Machine-learning estimates, not calculations

Formula, Method, Remark, W_sep [J m⁻²]
I-43d Y2C3(100) on P4/nmm LaSF(101), ML-predicted r²SCAN+rVV10, this method failed a lab check: work of separation, 1.55
Pt (001) on trigonal boria-type B2O3 (01−11), ML-predicted r²SCAN+rVV10, this method failed a lab check: a work of adhesion's change between two substrates, 0.36
hexagonal C (0001) on top of V (100), ML-predicted r²SCAN+rVV10, -, 2
CoSi2 (111) on top of Si2N2O (010), ML-predicted r²SCAN+rVV10, this method failed a lab check: work of separation, 2.04
TaP (101) on top of LaCuO2 (01-12), ML-predicted r²SCAN+rVV10, this method failed a lab check: work of separation, 1.58
CuSe2 (101) on top of Ti6O (0001), ML-predicted r²SCAN+rVV10, -, 4.16
Pm-3m YZn(100) on R-3c Ga2O3(0001), ML-predicted r²SCAN+rVV10, this method failed a lab check: work of separation, 2.89
AlNbO4 (001) on top of ScAl3N4 (010) [wurtzite (11-20)], ML-predicted r²SCAN+rVV10, -, 1.29